1. ZrP₂S₆ [P4₂/m], N-for-S substitution: ML-r²SCAN with HSE06 band edges (remark: further charges may be stable) charge-state transition level (0/-1) referenced to the VBM 0.71 eV
2. GeSiSe₃ [C2/m], C-for-Se substitution: ML-HSE06 hybrid DFT (remark: further charges may be stable) charge-state transition level (0/-1) referenced to the VBM 0.45 eV
3. Ca₄MgSi₂N₆ [Fddd], Li-for-Mg substitution: ML-DD-RSH-CAM (remark: further charges may be stable) charge-state transition level (0/-1) referenced to the VBM 0.81 eV
4. LiNb3O8 [C2/c], Hf on Nb's site: ML-DD-RSH-CAM (remark: further charges may be stable) charge-state transition level (0/-1) referenced to the VBM 1.70 eV
5. BaSb2B2O7 [R32], C on Sb's site: ML-HSE06 hybrid DFT (remark: further charges may be stable) charge-state transition level (0/-1) referenced to the VBM 1.84 eV
6. zinc diphosphide [P1], C-for-P substitution: ML-r²SCAN with HSE06 band edges (remark: further charges may be stable) charge-state transition level (0/-1) referenced to the VBM 0.45 eV
7. KAl₄Ga₉SnSb₁₄ [P1̄], Al-site vacancy: ML-r²SCAN with HSE06 band edges (remark: further charges may be stable) charge-state transition level (0/-1) referenced to the VBM 0.01 eV
8. ordered Ga₀.₈₇₅Al₀.₁₂₅As [F4̄3m], C-for-As substitution: ML-HSE06 hybrid DFT (remark: further charges may be stable) charge-state transition level (0/-1) referenced to the VBM 0.04 eV